Calculated results with some random noise added

The nearest-neighbour pair of Be at a site normally held by Si and the Ti_Si substitutional defect in 4H-SiC (P63mc) was studied in approximate HSE06, where its neutral binding energy equals 0.58 eV.
The P_Si substitutional defect in the first coordination shell of the F interstitial in zinc-blende SiGe (F-43m) (an ordered alloy) was studied in approximate HSE06 (remark: P_Si(+1) can rearrange into a lower defect; F_i can rearrange into a lower defect), where its binding energy (Fermi level at mid-gap) equals 0.26 eV.
Within approximate HSE06, an extra, interstitial H atom paired with a H atom at an interstitial site in alpha-quartz SiO2 (P3221) (remark: H_i–H_i(+2) is lower with its parts further apart) is found to have a binding energy (positive if they attract) (H_i(+1) + H_i(+1) → H_i–H_i(+2)) of -1.39 eV.
Within approximate HSE06, one N atom in place of a host O atom next to Mg on the In sublattice in bixbyite In2O3 is found to have a binding energy (attraction positive) for Mg_In(-1) + N_O(+2) → Mg_In–N_O(+1) of 1.74 eV.
The nearest-neighbour configuration of an extra H atom between lattice sites and a vacancy on the Se sublattice in zinc-blende ZnSe (F-43m) was studied in approximate HSE06, where its charge-conserving binding energy for v_Se(0) + H_i(-1) → v_Se–H_i(-1) equals 1.62 eV.
The 1NN complex of one N atom in place of a host O atom with an empty O lattice site in rock-salt MgO was studied in approximate HSE06, where its energy lowering upon pairing, N_O(-1) + v_O(0) → N_O–v_O(-1) equals -0.24 eV.
Within approximate HSE06, Zn at a site normally held by Al and a single Zr atom replacing Al side by side in sapphire (Al2O3) is found to have an energy gain upon Zn_Al(0) + Zr_Al(+1) → Zn_Al–Zr_Al(+1) of -0.45 eV.
The N_O-H_i pair in β-Ga2O3 was studied in approximate HSE06, where its binding energy of the neutral pair equals 3.2 eV.
A complex of Y substituting for Zr and substitutional C on the O site at nearest-neighbour separation in monoclinic ZrO2 was studied in approximate HSE06, where its binding energy of the complex formed via C_O(0) + Y_Zr(-1) → C_O–Y_Zr(-1) equals 0.09 eV.
A single O interstitial adjacent to Si at a site normally held by Hf in monoclinic HfO2 was studied in approximate HSE06, where its complex binding energy, Si_Hf(0) + O_i(+1) → Si_Hf–O_i(+1) equals 1.44 eV.
Si substituting for Al and a single Ti atom replacing Al on neighbouring sites in wurtzite AlN was studied in approximate HSE06, where its binding energy (positive if they attract) (Si_Al(+1) + Ti_Al(+1) → Si_Al–Ti_Al(+2)) equals -0.52 eV.
Within approximate HSE06, the N_O substitutional defect adjacent to a single Ga atom replacing Hf in Hf0.5Zr0.5O2 in hafnia's polar orthorhombic form, with Hf and Zr in alternate (001) planes is found to have a binding energy (positive if they attract) (Ga_Hf(-1) + N_O(+4) → Ga_Hf–N_O(+3)) of 2.68 eV.